Crystal; Space group; Case; Theory; Remark; Result
MgBeSn2N4; P-4; Li on Be's site; ML-r2SCAN with HSE06 band edges; further charges may be stable; acceptor ionization energy (0/-) 0.48 eV
NbZn₃Y₂; Pmm2, orthorhombic; -; ML-r2SCAN; -; formation enthalpy -0.24 eV/atom
orthorhombic Ti₃B₄(001) grown on fcc Pd(110); -; -; ML-r2SCAN+rVV10; this method failed a lab check; interfacial work of separation 4.65 J/m2
Ca₂AsO₄F; Pbcm, orthorhombic; -; ML-r2SCAN; -; incompressibility 87 GPa
In₀.₁₂₅Al₀.₈₇₅As/In₀.₈₁₂₅Ga₀.₁₈₇₅As interface on a (001) InP substrate; -; -; ML-HSE06 + spin-orbit coupling; this method failed a lab check; valence-band edge of the first layer above that of the second layer -0.43 eV
Ac₁₁HPtN₁₀; Amm2, orthorhombic; -; ML-r2SCAN+rVV10; -; predicted energy gap 0.26 eV
(1 1 0) SrSiP₂ surface; C2/c, monoclinic; -; ML-r2SCAN+rVV10; -; surface energy σ 0.80 J/m2
Mn11Ga2B2N3; P63mc; -; ML-r2SCAN; -; modulus of rigidity (G) 90 GPa
AuKSbSeS₂; C2/m, monoclinic; -; ML-r2SCAN+rVV10; -; effective mass of holes 0.78 m_e
Fe₃Cd₂O₈; P-1, triclinic; neutral O monovacancy, in the oxygen-rich limit; ML-r2SCAN+U; -; formation enthalpy 1.22 eV
monolayer α-In2Se3 (tetrahedral In down) on Ir(110); -; -; ML-r2SCAN+rVV10; -; work of adhesion W_adh for rigid separation 2.73 J/m2
TaB₂/AlN(000-1) stack; -; -; ML-r2SCAN with HSE06 band edges; this method failed a lab check; n-type Schottky barrier height 2.46 eV